compound  space group  case  theory  remark  result
Ir (100) on an Ir (111) substrate  -  -  ML-r²SCAN+rVV10  this method failed a lab check  work of separation 6.28 J/m²
TiPt$_5$Mg$_4$  P4/mmm  -  ML-r²SCAN  -  plasma frequency 5.45 eV
VIr/ZnO (000-1) metal-semiconductor junction  -  -  ML-r²SCAN with HSE06 band edges  this method failed a lab check  electron barrier 0.03 eV
ZrPd$_2$B$_2$  I-4m2  -  ML-r²SCAN  -  bulk modulus 212 GPa
Tb$_3$NdZnCd$_3$S$_8$  Cc  vacancy on the sulfur sublattice, under the most favorable growth conditions for the defect  ML-r²SCAN with HSE06 band edges  further charges may be stable  formation energy with Fermi level in mid gap 1.86 eV
Cd$_3$H$_2$I$_4$  C2/c  -  ML-HSE06  -  estimated band gap 3.39 eV
P-3m1 PtS2(0001) on R-3 BaSnF6(11-20)  -  -  ML-r²SCAN+rVV10 with HSE06 band edges  -  valence offset (film less substrate) 5.21 eV
Tl$_2$Mg(SeO$_3$)$_2$  R-3m  oxygen vacancy diffusion, ion charge: -2, path: the easiest  ML-HSE06 on a learned potential's paths  -  migration barrier 0.49 eV
K$_6$Mn$_5$Fe$_6$Br$_6$F$_{32}$  I4/mmm  -  ML-r²SCAN+U+rVV10  -  estimated band gap 0.41 eV
ScC$_3$Bi$_4$  P3m1  (C_Sc + Sc_C) defect complex, charge: 0  ML-r²SCAN  -  energy to exchange two nearby atoms 4.74 eV
GdAgSe$_2$  P-42$_1$m  -  ML-r²SCANh  -  static dielectric constant 16.6
Co$_{11}$Ti$_2$V$_{11}$O$_{48}$  P1  -  ML-HSE06  -  estimated band gap 3.05 eV